Properties predicted by machine learning for possibly hypothetical materials (not simulated directly).

Ca₂CuO₂Br₂ (P1̄) by ML-r2SCAN (remark: without LO-TO splitting) → ω_max(Γ) 616 1/cm
SrZrO₃/AgSbO₃, strained to LaAl₀.₅Ga₀.₅O₃ (001) by an ML model of a dielectric-dependent hybrid + SOC (remark: this method failed a lab check) → ΔEc (AgSbO₃ relative to SrZrO₃) -3.68 eV
Sm₂LuMnO₆(101) (P2₁/c) by ML-RPBE → H adsorption energy (RPBE) -0.51 eV
BeScO(AsO₄) (C2/c) by ML-HSE06 → estimated energy gap 5.38 eV
potassium hexafluoroantimonate(V) (R3̄) by ML-r2SCAN → static dielectric constant 4.87
W(110) [Im3̄m] with a Bi₂MgO₆(110) [P4₂/mnm] overlayer by ML-r2SCAN+rVV10 (remark: this method failed a lab check) → work of interfacial separation 5.27 J/m^2
Mn₃Se₂S (Pmmn), substitutional vanadium on the Mn site by ML-r2SCAN+rVV10 with HSE06 band edges (remark: further charges may be stable) → acceptor ionization energy (-1/0) 2.22 eV
SiAs₂O₇ (P1̄) by ML-r2SCAN (remark: without LO-TO splitting) → ω_max(Γ) 1043 1/cm
stack of two Sr₃Si₄O₁₀(OH)₂ monolayers by ML-r2SCAN+rVV10 (remark: this method failed a lab check) → interlayer separation energy 0.327 J/m^2
a-Te₀.₆₃K₀.₂₂Sn₀.₁₅O₁.₆₇ by ML-r2SCAN with HSE06's shift (remark: a learned potential made the glass; this method failed a lab check) → estimated optical gap E_opt from Tauc extrapolation 3.57 eV
Ti₄ZnN₂(130) (Cmcm) by ML-r2SCAN → fluorine adsorption energy calculated with the r²SCAN functional -2.72 eV
CrCoP2 (P63/mmc), (0001) surface by ML-r2SCAN → surface formation energy 1.94 J/m^2
stack of two TaCo₂Te₂ monolayers by ML-r2SCAN+rVV10 (remark: this method failed a lab check) → interlayer separation energy 0.378 J/m^2
a-Sn₀.₇₁Zn₀.₁₈Ge₀.₁₁O₁.₈₂ by ML-r2SCAN with HSE06's shift (remark: a learned potential made the glass; this method failed a lab check) → estimated optical gap E_opt from Tauc extrapolation 2.28 eV
Ni4B3 on GaN(0001) by ML-r2SCAN → interfacial energy 1.76 J/m^2
Pb(111) on S-ended Ti2SC(0001) (211 MAX structure) by ML-r2SCAN+rVV10 (remark: this method failed a lab check) → work of separation (WoS) 1.03 J/m^2
crystalline Mo3Ti on amorphous HfO2 by ML-r2SCAN (remark: a learned potential made the glass; this method failed a lab check) → eWF 3.90 eV
a-Ga₀.₃₄Sb₀.₁₅Se₀.₂₆S₀.₂₅ by ML-r2SCAN+D3 (remark: a learned potential made the glass) → estimated band gap Eg excluding band-tail states 1.78 eV
La3Mg7Zn4 (C2/m), (001) surface by ML-r2SCAN → WF 3.36 eV
TiN(001)/BP(110) (zinc blende structure) by ML-r2SCAN+rVV10 with HSE06 band edges → n-type Schottky barrier 1.16 eV
Na₂HgSnSe₄ (I4̄) by ML-r2SCAN+rVV10 → effective mass of electrons 0.214 m0
Na5Cd4As2Te2I3 (P4/mmm) by ML-r2SCAN → E_f -0.87 eV per atom
Na₂FeS₂ (Ibam) by ML-r2SCAN and HSE06 → electronic part of the relative permittivity (εel) 4.45
Na3B5O8S (P21/c) by ML-r2SCAN → estimated energy gap 4.72 eV
GeS monolayer/RhTe₂ interface by ML-r2SCAN+rVV10 with HSE06 band edges (remark: this method failed a lab check) → n-type Schottky barrier 1.71 eV
Ti₅In₃B₂Sb₆Se₄ (P6̄) by ML-r2SCAN → Drude plasma energy ħΩ_p 2.12 eV
ZrTi₂Fe (P4/mmm) by ML-r2SCAN → Drude plasma energy ħΩ_p 4.27 eV
Sr2PdO4 (Fddd) by ML-r2SCAN → static dielectric constant 11.5
PtGa₂/InAlP₂(001) Schottky junction by ML-r2SCAN → interfacial energy 0.77 J/m^2
Mo(110)/Si-terminated La₂SiO₅(010) (X1 oxyorthosilicate structure) by ML-r2SCAN+rVV10 (remark: this method failed a lab check) → work of separation (WoS) 1.30 J/m^2
beryllium carbide (Fm3̄m), substitutional Li on the Be site (Li_Be) by ML-HSE06 (remark: further charges may be stable) → acceptor ionization energy (-1/0) 0.00 eV
BaPdNpTe₃(001) (P2₁/m) by ML-r2SCAN → WF 4.44 eV